Machine-learning estimates, not calculations

HfZrO4 (space group Pc), nearest-neighbour pair of Mg on the Zr sublattice and substitutional Cd on the Zr site, an ordered alloy by surrogate HSE06 -> charge-conserving binding energy for Cd_Zr(-1) + Mg_Zr(0) → Cd_Zr–Mg_Zr(-1) 1.09 eV
diamond, complex of Be replacing a C atom and substitutional F on the C sublattice by ML-HSE06 -> binding energy when E_F lies at the conduction band's bottom 1.29 eV
monoclinic ZrO2, vacancy of Zr next to a vacancy of Zr by ML-HSE06 -> binding energy in the neutral charge state 1.06 eV
4H-SiC, H interstitial paired with vanadium replacing C by ML-predicted HSE -> binding energy (positive if they attract) (Fermi level at mid-gap) 1.21 eV
wurtzite GaN, one Fe atom in place of a host Ga atom paired with a single Na interstitial at nearest-neighbour distance by ML-estimated HSE06 -> stabilization energy of the pair in Fe_Ga(-1) + Na_i(+1) → Fe_Ga–Na_i(0) 0.79 eV
bulk 2H-WS2, Cd_W-N_S complex by ML-estimated HSE06 -> defect-pair binding energy for Cd_W(-1) + N_S(-1) → Cd_W–N_S(-2) -0.12 eV
θ-Al2O3, Cl_O-W_Al pair by ML-predicted HSE06 -> stabilization energy of the pair in Cl_O(+1) + W_Al(+3) → Cl_O–W_Al(+4) -1.31 eV
wurtzite ZnO (space group P63mc), Ta on Zn's site next to interstitial H by surrogate HSE06 -> binding energy of the pair in charge state +4 -1.25 eV
α-quartz SiO2, As-on-Si substitution and an interstitial Cu atom on neighbouring sites by ML-estimated HSE06 -> binding energy for all-neutral constituents 4.34 eV
β-Si3N4, Ba occupying one Si site in the first coordination shell of Nb substituting for Si by ML-predicted HSE06 -> defect-pair binding energy for Ba_Si(+1) + Nb_Si(+1) → Ba_Si–Nb_Si(+2) 0.36 eV
h-BN, single N atom replacing B as a nearest neighbour of Li at a site normally held by B by estimated HSE06 -> binding energy for all-neutral constituents 3.37 eV
monoclinic HfO2 (space group P21/c), Na on the Hf sublattice adjacent to the O interstitial by surrogate HSE06 -> binding energy (positive if they attract) (between neutral defects) 1.84 eV
rutile (TiO2), complex of F substituting for O and Sr in place of one Ti atom by ML-HSE06 -> neutral complex dissociation energy 2.64 eV
zinc-blende GaAs, Fe substituting for Ga and substitutional Se on the As site side by side by ML-HSE06 -> energy released by the reaction Fe_Ga(0) + Se_As(+1) → Fe_Ga–Se_As(+1) 0.19 eV
diamond cubic Si, Ba_Si-Ge_Si pair by surrogate HSE06 -> defect-pair binding energy for Ba_Si(+1) + Ge_Si(0) → Ba_Si–Ge_Si(+1) 0.35 eV
bixbyite In2O3, Hf atom occupying an In site beside substitutional Cu on the In sublattice by ML-HSE06 -> energy released by the reaction Cu_In(-2) + Hf_In(+1) → Cu_In–Hf_In(-1) 0.9 eV